At the ML-DFT-r2SCAN level, Y9Sc9Fe3Ni6Rh4 (I4/mmm) shows a plasma frequency of 1.94 eV.
At the ML-r2SCAN+U level, FeTm(NbO4)2 (No. 5) shows a modulus of rigidity of 70 GPa.
At the ML-DFT-r2SCAN level, amorphous Ti42Lu38Zn20 oxide (remark: a learned potential made the glass) shows an ε_s of 20.0.
According to ML-r2SCAN+rVV10, Sb and Te on each other's sites in Al4SnSb2Te (I-42m) (charge: 0) has an antisite pair formation energy (nearby sites) of 0.05 eV.
At the ML-r2SCAN with HSE06 band edges level, Se on O's site in YP5O14 (C2/c) (in the growth that favours it most) (remark: further charges may be stable) shows a defect formation energy E^f for a mid-gap Fermi level of 1.09 eV.
According to ML-r2SCAN+rVV10, amorphous Hf0.22Te0.1Se0.13S0.55 (remark: a learned potential made the glass) has a Young's modulus of 33.6 GPa.
At the ML-DFT-HSE06 level, AlZnGaTe4 (No. 1) shows an ε_inf of 7.86.
According to ML-DFT-HSE06, GaZrN2 (No. 194) has a predicted E_gap of 0.00 eV.
According to ML-r2SCAN+rVV10, amorphous Te0.59Ge0.41O2 (remark: a learned potential made the glass) has a density of 5.06 g cm⁻³.
At the ML-DFT-r2SCAN level, amorphous Al0.45Si0.41Y0.14O1.705 (remark: a learned potential made the glass) shows a formation energy per atom of -3.13 eV/atom.
According to ML-r2SCAN on a learned potential's paths, O(i) diffusion in Sc3O (No. 167) (path: the easiest) has a diffusion energy barrier of 1.66 eV.
At the ML-r2SCAN+rVV10 level, I4/mmm TiH2(101) on R-3c Al6Ge5(10-11) (remark: this method failed a lab check) shows a work of separation of 1.66 J/m².